Output of a DFT surrogate for known or invented materials.

1. largely disordered Ni3Zr/a-SiO2: ML-r²SCAN (remark: a learned potential made the glass; this method failed a lab check) effective work function 3.80 eV
2. Nb3Zr/a-Al2O3: ML-r²SCAN (remark: a learned potential made the glass; this method failed a lab check) effective work function 3.77 eV
3. Ru3Rh on amorphous HfSiO4 with 7 O/nm² between them: ML-r²SCAN (remark: a learned potential made the glass; this method failed a lab check) effective work function 5.95 eV
4. crystalline TaVN2/a-Al2O3, with 7 interfacial O atoms per nm²: ML-r²SCAN (remark: a learned potential made the glass; this method failed a lab check) effective work function 5.75 eV
5. ScW/a-SiO2: ML-r²SCAN (remark: a learned potential made the glass; this method failed a lab check) effective work function 3.32 eV
6. crystalline MoNb on amorphous HfO2 with 4.5 O/nm² between them: ML-r²SCAN (remark: a learned potential made the glass; this method failed a lab check) effective work function 4.12 eV
7. crystalline W3MoC4/a-Al2O3, with 2 interfacial O atoms per nm²: ML-r²SCAN (remark: a learned potential made the glass; this method failed a lab check) effective work function 4.99 eV
8. W3In/a-ZrO2: ML-r²SCAN (remark: a learned potential made the glass; this method failed a lab check) effective work function 4.10 eV
9. crystalline Ag3Nb/a-HfO2: ML-r²SCAN (remark: a learned potential made the glass; this method failed a lab check) effective work function 3.98 eV
10. crystalline MoTiC2/a-Al2O3, with 2 interfacial O atoms per nm²: ML-r²SCAN (remark: a learned potential made the glass; this method failed a lab check) effective work function 5.04 eV
11. HfPt/a-ZrO2, with 4.5 interfacial O atoms per nm²: ML-r²SCAN (remark: a learned potential made the glass; this method failed a lab check) effective work function 3.74 eV
12. largely disordered Mo3Ca/a-HfO2, with 2 interfacial O atoms per nm²: ML-r²SCAN (remark: a learned potential made the glass; this method failed a lab check) effective work function 3.49 eV
13. largely disordered AlIr on amorphous Al2O3: ML-r²SCAN (remark: a learned potential made the glass; this method failed a lab check) effective work function 4.32 eV
14. AlCu on amorphous ZrO2: ML-r²SCAN (remark: a learned potential made the glass; this method failed a lab check) effective work function 3.74 eV
15. NbTa/a-Al2O3, with 4.5 interfacial O atoms per nm²: ML-r²SCAN (remark: a learned potential made the glass; this method failed a lab check) effective work function 4.11 eV
16. Al3Ga/a-Al2O3: ML-r²SCAN (remark: a learned potential made the glass; this method failed a lab check) effective work function 3.70 eV
17. Ni3Au/a-Al2O3, with 4.5 interfacial O atoms per nm²: ML-r²SCAN (remark: a learned potential made the glass; this method failed a lab check) effective work function 5.66 eV
18. crystalline Hf/a-HfSiO4: ML-r²SCAN (remark: a learned potential made the glass; this method failed a lab check) effective work function 3.88 eV
19. AuOs/a-ZrO2: ML-r²SCAN (remark: a learned potential made the glass; this method failed a lab check) effective work function 4.62 eV
20. Cr3Cu/a-ZrO2: ML-r²SCAN (remark: a learned potential made the glass; this method failed a lab check) effective work function 4.07 eV
21. Ru3W/a-HfO2: ML-r²SCAN (remark: a learned potential made the glass; this method failed a lab check) effective work function 4.26 eV
22. crystalline Mo3Ru on amorphous Al2O3: ML-r²SCAN (remark: a learned potential made the glass; this method failed a lab check) effective work function 4.35 eV
23. crystalline HfN/a-HfO2: ML-r²SCAN (remark: a learned potential made the glass; this method failed a lab check) effective work function 3.55 eV
24. Tc3Ta/a-HfO2: ML-r²SCAN (remark: a learned potential made the glass; this method failed a lab check) effective work function 3.98 eV